Surrogate-model predictions

O on C's site next to Sr on C's site in 4H-SiC in P63mc was studied in ML-DFT-HSE06 (remark: shallow levels aren't counted), where its double donor level (+2/+1) below Ec equals 1.96 eV. Silicon at the tin position paired with indium at the tin position in romarchite (SnO) was studied in estimated DFT-HSE06, where its complex binding energy for neutral pair from neutral constituents (> 0 is attractive) equals 0.14 eV. Lithium in an interstitial position paired with antimony at the silicon position in beta-Si3N4 was studied in ML-estimated DFT-HSE06 (remark: shallow levels aren't counted), where its transition level (+2/0) below Ec equals 3.12 eV. Within ML-predicted DFT-r2SCAN, diffusion of the Ta_Cd-Vac_Cd complex in CdTe in F-43m (zinc-blende, charge state -2) is found to have a migration barrier of 1.43 eV. Within ML-DFT-HSE06, Zr on Hf's site next to interstitial Co in monoclinic HfO2 in P21/c (remark: shallow levels aren't counted) is found to have a double acceptor level (-1/-2) above Ev of 5.62 eV. Zinc at the aluminum position paired with silicon at the aluminum position in wurtzite AlN in P63mc was studied in ML-predicted DFT-HSE06, where its complex binding energy for n-type limit, EF = Ec (> 0 is attractive) equals 0.53 eV. Sodium in an interstitial position paired with lithium at the beryllium position in wurtzite BeO was studied in ML-predicted DFT-HSE06, where its complex binding energy for (Li_Be-Na_i)^+1 formed from Li_Be^0 + Na_i^+1 (> 0 is attractive) equals 0.36 eV. Silicon at the nitrogen position paired with lithium at the boron position in h-BN in P63/mmc was studied in ML-estimated DFT-HSE06 (remark: shallow levels aren't counted), where its donor level (+1/0) below Ec equals 2.59 eV. Phosphorus at the molybdenum position paired with barium at the molybdenum position in 2H-MoS2 was studied in estimated DFT-HSE06 (remark: shallow levels aren't counted), where its double acceptor level (-1/-2) above Ev equals 0.94 eV. Nitrogen in an interstitial position paired with chlorine on a lattice site in diamond-cubic Ge was studied in ML-DFT-HSE06, where its complex binding energy for (Cl_Ge-N_i)^+2 formed from Cl_Ge^+2 + N_i^0 (> 0 is attractive) equals 1.82 eV. Within surrogate DFT-HSE06, oxygen in an interstitial position paired with hafnium at the tungsten position in 2H-WSe2 in P63/mmc is found to have a complex binding energy for (Hf_W-O_i)^0 formed from Hf_W^0 + O_i^0 (> 0 is attractive) of 0.63 eV. Within ML-predicted DFT-HSE06, interstitial C next to interstitial Ga in wurtzite GaN in P63mc is found to have a complex binding energy for (C_i-Ga_i)^+2 formed from C_i^0 + Ga_i^+2 (> 0 is attractive) of 2.33 eV.